Every entry in this file is a machine-learned estimate of what the listed functional would return, not a calculated or measured result. Some random noise has been added.

Going by ML-estimated HSE06, the pairing energy (positive = bound) for neutral pair from neutral constituents for Sc on Mg's site next to interstitial Pt in MgO (Fm-3m) should be 1.3 eV.
The ML-estimated HSE06 value of the binding energy (positive if they attract) (between neutral defects) for lanthanum replacing zirconium paired with copper replacing zirconium in HZO (HfZrO₄) (Pc, #7, an ordered alloy) is about -0.1 eV.
We report the ML-estimated HSE06 binding energy (positive if they attract) (between neutral defects) for the Zn_Ge–Mn_Ge center in diamond-cubic germanium as 0.21 eV.
This section concerns Mg on In's site next to Ta on In's site in zinc-blende InP (F-43m), whose binding energy of the complex (positive if bound) for neutral pair from neutral constituents in ML-estimated HSE06 is 1.13 eV.
ML-estimated HSE06 predicts the binding energy (positive if they attract) (between neutral defects) for Cd on Ce's site next to Sb on O's site in ceria (CeO2) (Fm-3m) to be 3.11 eV.
Property: interstitial trapping energy; system: one Fe atom in an interstitial position trapped by a cluster of four C substituted next to a vacancy in Si (silicon) (remark: all defects neutral); ML-estimated HSE06 value: 1.3 eV.
For a vacancy with one S on neighbouring lattice sites in Si after capturing the Sc interstitial, the capture energy (drop in energy on adding one neutral interstitial to the neutral cluster) at the ML-estimated HSE06 level of theory is 3.21 eV.
The short answer is that the ML-estimated r2SCAN+rVV10 interfacial work of separation for Rh(001)/ZrO2(100) (polar orthorhombic hafnia structure) with F at a dose of 9.7e14 cm^-2 between film and substrate (remark: this method failed a lab check: a work of adhesion's change between two substrates) is 1.8 J m-2.
Using ML-estimated r2SCAN, we find that the best-site segregation energy for the Cr interstitial where TiAl2 meets Si(111) (remark: an idealized interface) is -2.2 eV.
For substitutional Sb on the Ge site sitting between the Ti5Si3 film and the Ge(001) surface (remark: an idealized interface), the ML-estimated r2SCAN segregation energy (best interface site versus semiconductor bulk, negative values favour pile-up) is about -1.35 eV.
